Approximate values: calculated results with some random noise added.

The entry for Ag (111) bonded to SrMoO₄ (001) (scheelite type) (remark: this method failed a lab check: a work of adhesion's change between two substrates) records the approximate r²SCAN+rVV10 work of separation as 0.6 J/m².
Modelling Ru (0001) bonded to LiAlO₂ (100) (γ-LiAlO2 type) (remark: this method failed a lab check: a work of adhesion's change between two substrates) with approximate r²SCAN+rVV10, one finds that the work of separation is about 1.13 J/m².
The table lists the approximate r²SCAN+rVV10 work of separation for Zn (0001) bonded to Si₃N₄ (101̄0) (α-silicon nitride structure) (remark: this method failed its lab check) as 1.88 J/m².
For the work of separation for Fd-3m LiGa(111) on P-3m1 BaMg2Bi2(0001) (remark: this method failed a lab check: work of separation), the approximate r²SCAN+rVV10 value is about 0.5 J/m².
Density functional theory with approximate r²SCAN+rVV10 puts the work of separation for Fm-3m Na2Te(111) on Fm-3m Li2Se(111) at 0.14 J/m².
Checked the approximate r²SCAN+rVV10 work of separation for a perovskite Ti₃AlC (100)/cubic ZnGa₂O₄ (100) stack (remark: this method failed a lab check: work of separation) and got 2.97 J/m².
With exchange and correlation described by approximate r²SCAN+rVV10, the work of separation for a hexagonal CuAlO₂ (112̄0)/rhombohedral NaNO₃ (101̄1) stack is 0.65 J/m².
The work of separation that approximate r²SCAN+rVV10 assigns to Fddd Ag2SO4(001) on Fm-3m PbS(100) is 0.35 J/m².
What does approximate r²SCAN+rVV10 give for the work of separation of an orthorhombic Cs₂P₃ (001)/monoclinic Bi₂Se₃O₁₀ (110) stack? about 0.4 J/m².
Density functional theory with approximate r²SCAN+rVV10 puts the work of separation for a monoclinic SrAl₄O₇ (100)/orthorhombic OsAs₂ (010) stack at about 0.80 J/m².
